Calculated results with some random noise added

zinc-blende CdTe, extra, interstitial H atom beside In substituting for Cd
functional: approximate HSE06
equilibrium binding energy at mid-gap: -0.57 eV

HfZrO4 (Pc), H interstitial and one Y atom in place of a host Zr atom on neighbouring sites, an ordered alloy
functional: approximate HSE06
remark: the host may rearrange around Y_Zr(+1)
binding energy when E_F lies at the host's own trapped hole's level: 0.17 eV

wurtzite GaN (P63mc), nearest-neighbor pair of a Ga_i interstitial and aluminum on the gallium site
functional: approximate HSE06
remark: the host may rearrange around Al_Ga–Ga_i(+1)
fixed-charge binding energy for Al_Ga(0) + Ga_i(+1) → Al_Ga–Ga_i(+1): -0.34 eV

o-HfO2 (Pca21), one H atom in an interstitial position immediately neighbouring Al occupying one Hf site
functional: approximate HSE06
binding energy in the neutral charge state: 5.45 eV

silicon, Al on Si's site next to interstitial Ni
functional: approximate HSE06
energy lowering upon pairing, Al_Si(-1) + Ni_i(0) + h⁺ → Al_Si–Ni_i(0): 0.78 eV

monoclinic ZrO2 (P21/c), complex of one Cl atom in place of a host O atom and Y occupying one Zr site at nearest-neighbour separation
functional: approximate HSE06
remark: the host may rearrange around Cl_O(+3); the host may rearrange around Y_Zr(+1)
fixed-charge binding energy (q = +4): 0.41 eV

Si2N2O (Cmc21), complex of aluminum substituting for silicon and nitrogen substituting for oxygen
functional: approximate HSE06
binding energy of the -2 complex: -1.81 eV

alpha-quartz GeO2 (P3121), P_Ge-Y_Ge pair
functional: approximate HSE06
remark: the host may rearrange around P_Ge–Y_Ge(+2); Y_Ge can rearrange into a lower defect; the host may rearrange around Y_Ge(+1)
binding energy of the +2 complex: 0.2 eV

zinc-blende ZnS, complex of the Zn vacancy and a vacancy left by a missing Zn atom at nearest-neighbour separation
functional: approximate HSE06
remark: v_Zn–v_Zn can rearrange into a lower defect
binding energy evaluated at mid-gap: -1 eV

bixbyite Y2O3, F on the O site beside Al in place of one Y atom
functional: approximate HSE06
neutral binding energy: 0.43 eV

β-Si3N4, O_N substitutional defect as a nearest neighbour of one C atom in place of a host N atom
functional: approximate HSE06
association energy for C_N(-1) + O_N(+1) → C_N–O_N(0): 1.1 eV

hexagonal La2O3, vacancy on the O sublattice in the first coordination shell of a single Hf atom replacing La
functional: approximate HSE06
stabilization energy of the pair in Hf_La(+1) + v_O(0) → Hf_La–v_O(+1): 0.46 eV

Cu2O (Pn-3m), vacant O site next to a V_O vacancy
functional: approximate HSE06
energy gain upon v_O(0) + v_O(0) → v_O–v_O(0): 0.23 eV

rhombohedral LaAlO3 (R-3c), F on O's site next to Si on Al's site
functional: approximate HSE06
binding energy (positive if they attract) (F_O(+1) + Si_Al(+1) → F_O–Si_Al(+2)): -0.17 eV

h-BN (P63/mmc), Si_B substitutional defect immediately neighbouring the Be_B substitutional defect
functional: approximate HSE06
binding energy when E_F lies at mid-gap: 1 eV

4H-SiC, C_Si-V_Si pair
functional: approximate HSE06
remark: C_Si–v_Si can rearrange into a lower defect; v_Si can rearrange into a lower defect
binding energy (positive if they attract) (C_Si(0) + v_Si(-2) → C_Si–v_Si(-2)): 0.23 eV